Estimates for ideal, clean interfaces

Formula & Method & Remark & Ideal work of separation (W$_{sep}$) [J/m2] \\
\hline
AuSn(0001)/RuO$_2$(100) & ML-predicted r2SCAN+rVV10 & - & 1.36 \\
AgGaTe$_2$(110)/Ba$_2$PbO$_4$(110) & ML-predicted r2SCAN+rVV10 & - & 0.82 \\
NiTe$_2$(0001)/MgCN$_2$(01$\bar{1}$2) & ML-predicted r2SCAN+rVV10 & this method failed a lab check: work of separation & 0.35 \\
Pnma NiSi(001) on F-43m LiZnN(110) & ML-predicted r2SCAN+rVV10 & this method failed a lab check: work of separation & 3.34 \\
I4/m Nb5Te4(110) on Fm-3m Cu(100) & ML-predicted r2SCAN+rVV10 & - & 1.48 \\
P63/mmc Co(10-10) on I-43d Y2C3(100) & ML-predicted r2SCAN+rVV10 & - & 2.56 \\
TmIn$_3$(100)/YB$_2$(10$\bar{1}$1) & ML-predicted r2SCAN+rVV10 & - & 2.17 \\
FeAs$_2$(001)/Ba$_4$Ta$_2$O$_9$(0001) & ML-predicted r2SCAN+rVV10 & - & 0.54 \\
P63/mmc Pt2Si3(0001) on P6/mmm YCu5(10-10) & ML-predicted r2SCAN+rVV10 & - & 3.14 \\
Nb$_3$Sn(111)/NiSi$_2$(111) & ML-predicted r2SCAN+rVV10 & - & 3.43 \\
Mo$_3$Ga(110)/SiC(110) (F$\bar{4}$3m) & ML-predicted r2SCAN+rVV10 & this method failed a lab check: work of separation & 4.02 \\
Zr$_5$Ge$_3$(10$\bar{1}$0)/BAs(110) & ML-predicted r2SCAN+rVV10 & this method failed a lab check: work of separation & 3.28 \\